Q: What does ML-r2SCAN+rVV10 with HSE06 band edges give for the monoclinic XeF3(010)/tetragonal K2MgH4(001) heterojunction?
A: The barrier height for holes going from the film to the substrate is -2.56 eV.

Task: estimate the ML-DFT (r2SCAN) result for CrVOTa (space group Pmm2).
Answer: elastic shear modulus 110 GPa

Task: estimate the ML model of a dielectric-dependent hybrid + spin-orbit coupling result for BaSnO3/YInO3 on LaScO3(001) (remark: this method failed a lab check).
Answer: barrier height for electrons going from the first layer to the second layer 2.04 eV

Task: estimate the ML-DFT (r2SCAN) result for Ti3Ga/indium phosphide (001).
Answer: interface energy E_int -0.49 J/m^2

Task: estimate the ML-DFT (r2SCAN) result for a (01-1)-oriented surface of Ba3Ga4O9 (space group P-1).
Answer: ionization potential 4.92 eV

Q: What does ML-r2SCAN+rVV10 give for aluminum dissolved at low concentration in P (space group R-3m)?
A: The heat of solution with respect to the pure elemental solute is 0.09 eV.

Q: What does ML-DFT (r2SCAN) give for PtAg3 (space group C2/m)?
A: The ħω_p is 6.71 eV.

Q: What does ML-DFT (r2SCAN) give for BaCaPb2O6 (space group Pmc21)?
A: The B_0 is 120 GPa.

Task: estimate the ML-DFT (r2SCAN) result for CaMo2Al20 (space group Fd-3m).
Answer: ħω_p 2.52 eV

Q: What does ML-r2SCAN+rVV10 give for amorphous Hf71Mg21Zr8 oxynitride with 28% N (remark: a learned potential made the glass)?
A: The formation energy per atom is -3.01 eV atom⁻¹.

Q: What does ML-DFT (r2SCAN) give for La2Rh3Hg2 (space group P4/mmm)?
A: The estimated VBM–CBM gap is 0.00 eV.

Q: What does ML-r2SCAN+rVV10 give for a gold(111) coating on Ca-terminated calcium stannate (010) (orthorhombic perovskite structure) (remark: this method failed a lab check)?
A: The reversible work per unit area to separate the interface into two free surfaces is 0.81 J/m^2.

Task: estimate the ML-r2SCAN+rVV10 result for a-Se–S (43 at.% Se and 57 at.% S) (remark: a learned potential made the glass).
Answer: formation energy per atom 0.10 eV atom⁻¹

Q: What does ML-hybrid DFT (HSE06) give for a-Ta-Ga-Al-Y-O-N (cation ratio Ta:Ga:Al:Y = 49:27:18:6, N/(N+O) = 0.17) (remark: a learned potential made the glass)?
A: The estimated energy gap including band tails is 3.90 eV.

Task: estimate the ML-r2SCAN with HSE06 band edges result for titanium silicon carbide/silicon(001) (remark: this method failed a lab check).
Answer: n-type Schottky barrier 0.39 eV

Task: estimate the ML-PBE0 result for Cs2MgHfO4 (space group I-4).
Answer: heat of formation -2.55 eV atom⁻¹

Q: What does an ML model of a learned potential give for a-Ga–Si–Te–Se (11 at.% Ga, 5 at.% Si, 50 at.% Te and 34 at.% Se)?
A: The density is 4.97 g/cm^3.

Task: estimate the ML-r2SCAN+rVV10 result for a (02-21)-oriented surface of Sc(OH)3 (space group R-3).
Answer: ionization potential 6.47 eV

Q: What does ML-DFT (r2SCAN) give for a (01-12)-oriented surface of BiScTe2 (space group R-3m)?
A: The electron work function is 4.54 eV.

Q: What does ML-hybrid DFT (HSE06) give for the (10-2) surface of CsYGeS4 (space group P21) (from the bulk band edges)?
A: The ionization potential is 5.71 eV.

Q: What does ML-r2SCAN+rVV10 and HSE06 give for C12H8CuN5S2 (space group P-1)?
A: The static k value is 4.30.

Q: What does ML-r2SCAN with HSE06 band edges give for IrSn2/diamond(110) (remark: this method failed a lab check)?
A: The n-type Schottky barrier is 4.22 eV.

Q: What does an ML model of the study of a defect (r2SCAN, against HSE06's band edges) give for H in an interstitial position in AgAlSi2As4 (space group I-4) (remark: further charges may be stable)?
A: The E_form (mid-gap Fermi level, growth conditions favoring the defect) is 1.67 eV.

Task: estimate the ML-DFT (r2SCAN) result for Mn2Co2Ir2CdSi (space group I4/mmm).
Answer: heat of formation -0.30 eV atom⁻¹

Q: What does ML-r2SCAN on a learned potential's paths give for Na hopping between interstitial positions in Na5SiAs3 (space group P21/c) (ion charge: 3, path: the easiest)?
A: The E_mig is 0.24 eV.

Q: What does ML-r2SCAN+rVV10 give for a (10-1)-oriented surface of Ag2RuO2F4 (space group C2/m) (from the bulk band edges)?
A: The ionization potential is 6.95 eV.

Q: What does ML-hybrid DFT (HSE06) give for a-SiAlOx (Si:Al = 71:29) (remark: a learned potential made the glass)?
A: The estimated energy gap including band tails is 5.96 eV.

Task: estimate the ML model of the study of a defect (r2SCAN, against HSE06's band edges) result for interstitial Ni in LuNbO4 (space group C2/c) (remark: further charges may be stable).
Answer: E_form (mid-gap Fermi level, growth conditions favoring the defect) 1.45 eV

Task: estimate the ML-DFT (r2SCAN) result for a (001)-oriented surface of HfZr2N4 (space group Cmcm).
Answer: ionization potential 5.48 eV

Task: estimate the ML-r2SCAN with HSE06 band edges result for VPt3/α-Ga2O3(0001) (remark: this method failed a lab check).
Answer: n-type Schottky barrier 0.99 eV

Task: estimate the ML-r2SCAN+rVV10 result for amorphous hafnium niobium aluminum oxide (Nb/(Hf+Nb+Al) = 0.21, Al/(Hf+Nb+Al) = 0.03) (remark: a learned potential made the glass).
Answer: Young's modulus (Y) 135 GPa

Task: estimate the ML-DFT (r2SCAN) result for Ca3Fe4Sn24Pt8 (space group P6/mmm).
Answer: elastic shear modulus 34.2 GPa